amorphous Fe22Se62Te16 by ML-r2SCAN+rVV10 (remark: a learned potential made the glass) -> formation energy per atom -0.2 eV atom⁻¹
amorphous Al<sub>0.49</sub>Hf<sub>0.36</sub>Si<sub>0.08</sub>W<sub>0.07</sub>O<sub>1.82</sub> by ML-r2SCAN+rVV10 (remark: a learned potential made the glass) -> formation energy per atom -3.3 eV atom⁻¹
amorphous Co<sub>0.85</sub>B<sub>0.12</sub>Ti<sub>0.03</sub> by ML-DFT-r2SCAN (remark: a learned potential made the glass) -> formation energy per atom 0.1 eV atom⁻¹
amorphous Ta<sub>0.82</sub>Si<sub>0.13</sub>Zr<sub>0.05</sub>O<sub>x</sub> by ML-r2SCAN+rVV10 (remark: a learned potential made the glass) -> formation energy per atom -3.0 eV atom⁻¹